NaSnBO3 (P21/c); ML-PBE0; static dielectric constant: 7.6